Values estimated by a neural network for real and hypothetical materials (not first-principles results).

ML-HSE06 with spin–orbit coupling run on AlP/Si0.6875Ge0.3125 on Si(001) (remark: this method failed a lab check) finished: E_v(AlP) - E_v(Si0.6875Ge0.3125) = -1.06 eV
ML-HSE06 with spin–orbit coupling run on InxAl1−xAs (x = 0.6875)/InxAl1−xAs (x = 0.0625) heterostructure, (001) orientation, at the in-plane lattice constant of InAs0.25P0.75 (remark: this method failed a lab check) finished: E_v(In0.6875Al0.3125As) - E_v(In0.0625Al0.9375As) = 0.16 eV
ML-HSE06 with spin–orbit coupling run on GaP/Al0.625Ga0.375As0.5625P0.4375 heterostructure, (110) orientation, at the in-plane lattice constant of Al0.6875Ga0.3125As (remark: this method failed a lab check) finished: E_v(GaP) - E_v(Al0.625Ga0.375As0.5625P0.4375) = 0.17 eV
ML-HSE06 with spin–orbit coupling run on ZnSe1−xTex (x = 0.125)/InxGa1−xP (x = 0.625) heterostructure, (001) orientation, at the in-plane lattice constant of GaP (remark: this method failed a lab check) finished: E_v(ZnSe0.875Te0.125) - E_v(In0.625Ga0.375P) = -0.18 eV
ML-HSE06 with spin–orbit coupling run on In0.0625Al0.9375As0.6875Sb0.3125/In0.25Al0.75As0.375Sb0.625 heterostructure, (001) orientation, at the in-plane lattice constant of GaAs (remark: this method failed a lab check) finished: E_v(In0.0625Al0.9375As0.6875Sb0.3125) - E_v(In0.25Al0.75As0.375Sb0.625) = -0.50 eV
ML-HSE06 with spin–orbit coupling run on Si0.65625Ge0.34375/Ge on Si0.3125Ge0.6875(001) (remark: this method failed a lab check) finished: E_v(Si0.65625Ge0.34375) - E_v(Ge) = -0.52 eV
ML-HSE06 with spin–orbit coupling run on GaSb/In0.6875Al0.3125As0.75Sb0.25 heterostructure, (001) orientation, at the in-plane lattice constant of Zn0.25Cd0.75Se (remark: this method failed a lab check) finished: E_v(GaSb) - E_v(In0.6875Al0.3125As0.75Sb0.25) = 0.58 eV
ML-HSE06 with spin–orbit coupling run on AlSb/Al0.3125Ga0.6875As0.625Sb0.375 heterostructure, (110) orientation, at the in-plane lattice constant of In0.25Al0.75As (remark: this method failed a lab check) finished: E_v(AlSb) - E_v(Al0.3125Ga0.6875As0.625Sb0.375) = 0.33 eV
ML-HSE06 with spin–orbit coupling run on InxAl1−xP (x = 0.625)/AlxGa1−xSb (x = 0.25) heterostructure, (001) orientation, at the in-plane lattice constant of GaAs0.5Sb0.5 (remark: this method failed a lab check) finished: E_v(In0.625Al0.375P) - E_v(Al0.25Ga0.75Sb) = -1.26 eV
ML-HSE06 with spin–orbit coupling run on InxGa1−xAs (x = 0.1875)/AlxGa1−xAs (x = 0.25) heterostructure, (001) orientation, at the in-plane lattice constant of Si0.5Ge0.5 (remark: this method failed a lab check) finished: E_v(In0.1875Ga0.8125As) - E_v(Al0.25Ga0.75As) = 0.23 eV
ML-HSE06 with spin–orbit coupling run on In0.25Ga0.75As0.125Sb0.875/AlAs1−xSbx (x = 0.8125) heterostructure, (001) orientation, at the in-plane lattice constant of AlAs0.1875Sb0.8125 (remark: this method failed a lab check) finished: E_v(In0.25Ga0.75As0.125Sb0.875) - E_v(AlAs0.1875Sb0.8125) = 0.57 eV
ML-HSE06 with spin–orbit coupling run on InxAl1−xSb (x = 0.1875)/In0.1875Al0.8125As0.3125Sb0.6875 heterostructure, (110) orientation, at the in-plane lattice constant of GaAs (remark: this method failed a lab check) finished: E_v(In0.1875Al0.8125Sb) - E_v(In0.1875Al0.8125As0.3125Sb0.6875) = 0.28 eV